{"formula": "Sn3CdCTe2S3", "sg": "P3m1, no. 156", "xc": "ML-r2SCANh", "remark": "without LO-TO splitting", "highest optical phonon frequency at Γ [1/cm]": 802}
{"formula": "LaPrOS2", "sg": "P4/nmm", "case": "(001) surface", "xc": "ML-r2SCAN+rVV10", "remark": "4f levels left out", "valence band maximum below the vacuum level [eV]": 5.74}